Neural-network predictions for real and hypothetical materials.

| formula | space group | method | result |
|---|---|---|---|
| Mg2Ag5In2 | Amm2, #38 | ML-DFT (r2SCAN) | bulk modulus 75 GPa |
| film of Fm-3m NaBr(100) on P4_2/mnm SnO2(100) | - | ML-r2SCAN+rVV10 with HSE06 band edges | valence offset (film less substrate) 1.30 eV |